## BL CrOCl
ML-r2SCAN+rVV10 results
remark: this method failed a lab check
ideal work of separation: 0.24 J m-2

## BL OsOI$_2$
ML-r2SCAN+rVV10 results
remark: this method failed a lab check
ideal work of separation: 0.30 J m-2

## BL Ca$_2$N
ML-r2SCAN+rVV10 results
remark: this method failed a lab check
ideal work of separation: 0.50 J m-2

## BL ZrSeO$_3$
ML-r2SCAN+rVV10 results
remark: this method failed a lab check
ideal work of separation: 0.35 J m-2

## bilayer Ag2WSe4
ML-r2SCAN+rVV10 results
remark: this method failed a lab check
ideal work of separation: 0.27 J m-2

## BL Sb$_2$Se$_3$
ML-r2SCAN+rVV10 results
remark: this method failed a lab check
ideal work of separation: 0.30 J m-2

## BL ZnBr$_2$
ML-r2SCAN+rVV10 results
remark: this method failed a lab check
ideal work of separation: 0.19 J m-2

## bilayer MnCl2
ML-r2SCAN+rVV10 results
remark: this method failed a lab check
ideal work of separation: 0.19 J m-2

## bilayer TaOsS4
ML-r2SCAN+rVV10 results
remark: this method failed a lab check
ideal work of separation: 0.36 J m-2

## BL Y$_2$Se$_2$S
ML-r2SCAN+rVV10 results
remark: this method failed a lab check
ideal work of separation: 0.28 J m-2

## bilayer GeAs2
ML-r2SCAN+rVV10 results
remark: this method failed a lab check
ideal work of separation: 0.32 J m-2

## BL BiSbS$_3$
ML-r2SCAN+rVV10 results
remark: this method failed a lab check
ideal work of separation: 0.28 J m-2

## bilayer ThTe2
ML-r2SCAN+rVV10 results
remark: this method failed a lab check
ideal work of separation: 0.26 J m-2

## two-layer FeCoTe4 slab
ML-r2SCAN+rVV10 results
remark: this method failed a lab check
ideal work of separation: 0.57 J m-2

## bilayer CaBr2(H2O)2
ML-r2SCAN+rVV10 results
remark: this method failed a lab check
ideal work of separation: 0.37 J m-2

## two-layer LaAgP2Se6 slab
ML-r2SCAN+rVV10 results
remark: this method failed a lab check
ideal work of separation: 0.26 J m-2